A fitted model's guesses for real and hypothetical materials

Ga7Pd3 in No. 229 by ML-r²SCAN → imaginary part of the interband dielectric function at 1.5 eV 33.7
Ag3Co in No. 187 by ML-r²SCAN → imaginary part of the interband dielectric function at 1.5 eV 22.0
ZnRhFe in No. 107 by ML-r²SCAN → imaginary part of the interband dielectric function at 1.5 eV 24.0
Au2Ni5Zn12 in R-3m by ML-r²SCAN → imaginary part of the interband dielectric function at 1.5 eV 19.3
Co3La3Ge in No. 12 by ML-r²SCAN → imaginary part of the interband dielectric function at 1.5 eV 28.8
Mn2V5Mo3 in Cmmm by ML-r²SCAN → imaginary part of the interband dielectric function at 1.5 eV 33.7
HgBi in Fmmm by ML-r²SCAN+rVV10 → imaginary part of the interband dielectric function at 1.5 eV 23.5
Al4Ir3Rh in No. 123 by ML-r²SCAN → imaginary part of the interband dielectric function at 1.5 eV 18.4
Sr3GaO in P63/mmc by ML-r²SCAN+rVV10 → imaginary part of the interband dielectric function at 1.5 eV 9.2
Pt7Ni4Co in No. 2 by ML-r²SCAN → imaginary part of the interband dielectric function at 1.5 eV 37.5
Mn12Ti3Sc in No. 123 by ML-r²SCAN → imaginary part of the interband dielectric function at 1.5 eV 23.2
Au5Ir18Co5N12 in No. 99 by ML-r²SCAN → imaginary part of the interband dielectric function at 1.5 eV 32.5